Estimates from a network trained on simulations for possibly hypothetical materials (not calculations)

Sr₂UMo₂F₁₈ (C2/m, No. 12)
functional: ML-r2SCAN+U and HSE06
electronic part of the polarisability (αel): 25 Å³ per formula unit

TlAgF4 (P2/c)
functional: ML-r2SCAN+U and HSE06
electronic part of the polarisability (αel): 9 Å³ per formula unit

BaHgGeO₄ (I4mm, No. 107)
functional: ML-r²SCAN
electronic part of the polarisability (αel): 13 Å³ per formula unit

Hf₃SnO₈ (P1̄, No. 2)
functional: ML-r²SCAN
electronic part of the polarisability (αel): 18 Å³ per formula unit

KMnBr₃ (P6₃cm, No. 185)
functional: ML-r2SCAN+U+rVV10 and HSE06
electronic part of the polarisability (αel): 15 Å³ per formula unit

CaTiO3 (Pnma)
functional: ML-r2SCAN+U and HSE06
electronic part of the polarisability (αel): 8 Å³ per formula unit

BaNiV₂O₇ (P1̄, No. 2)
functional: ML-HSE
electronic part of the polarisability (αel): 17 Å³ per formula unit

Sb2SeS2 (P21/c)
functional: ML-HSE
electronic part of the polarisability (αel): 24 Å³ per formula unit

CsK₅I₆ (C2/m, No. 12)
functional: ML-HSE
electronic part of the polarisability (αel): 48 Å³ per formula unit

La3NSe3 (C2/m)
functional: ML-r2SCAN and r2SCAN+rVV10
electronic part of the polarisability (αel): 29 Å³ per formula unit

Ra₂MnUO₆ (Fm3̄m, No. 225)
functional: ML-HSE
electronic part of the polarisability (αel): 20 Å³ per formula unit

Li₆MgO₄ (P6₃mc, No. 186)
functional: ML-HSE
electronic part of the polarisability (αel): 9 Å³ per formula unit

YTl₃O₄F₄ (R3̄m, No. 166)
functional: ML-HSE
electronic part of the polarisability (αel): 20 Å³ per formula unit

AgBiCu₂Br₈ (I422, No. 97)
functional: ML-r2SCAN and HSE06
electronic part of the polarisability (αel): 50 Å³ per formula unit

CaCoNbO₆ (Pca2₁, No. 29)
functional: ML-PBEsol+U
electronic part of the polarisability (αel): 17 Å³ per formula unit

lead fluoride (PbF₂) (P4₁2₁2, No. 92)
functional: ML-r²SCAN
electronic part of the polarisability (αel): 5.2 Å³ per formula unit

TiZn2Co2Te3O12 (C2/c)
functional: ML-HSE
electronic part of the polarisability (αel): 32 Å³ per formula unit

La₃Mg₂Sb₃O₁₄ (R3̄m, No. 166)
functional: ML-HSE
electronic part of the polarisability (αel): 33 Å³ per formula unit

Sr₃Hf₃TiGe₂O₁₅ (P2₁/m, No. 11)
functional: ML-HSE
electronic part of the polarisability (αel): 36 Å³ per formula unit

C₆H₆AgClN₄O₄ (P1̄, No. 2)
functional: ML-HSE
electronic part of the polarisability (αel): 21 Å³ per formula unit

Ac3La3Te6As2 (P42/m)
functional: ML-r2SCAN and r2SCAN+rVV10
electronic part of the polarisability (αel): 83 Å³ per formula unit

Nd₂AuO₃N (I4mm, No. 107)
functional: ML-HSE
electronic part of the polarisability (αel): 16 Å³ per formula unit

AgTmSe₂ (P6₃/mcm, No. 193)
functional: ML-r²SCAN
electronic part of the polarisability (αel): 16 Å³ per formula unit

SrLaAuTeS₂ (P2₁/m, No. 11)
functional: ML-HSE
electronic part of the polarisability (αel): 25 Å³ per formula unit